crystal	space group	theory	photovoltaic efficiency limit of a 0.5 μm film from direct optical transitions [%]
Tm2CaO4	Pnma	ML-r²SCAN shifted to the HSE06 gap	0.0